Machine-learning estimates, not calculations

| crystal | method | remark | separation work [J/m²] |
|---|---|---|---|
| zinc sulfide (110) (F-43m)/barium carbonate (101) (Pnma) interface | surrogate r2SCAN+rVV10 | - | 0.49 |
| nickel monoboride (110) (Cmcm)/lanthanum copper oxysulfide (102) (P4/nmm) interface | surrogate r2SCAN+rVV10 | this method failed a lab check: work of separation | 1.4 |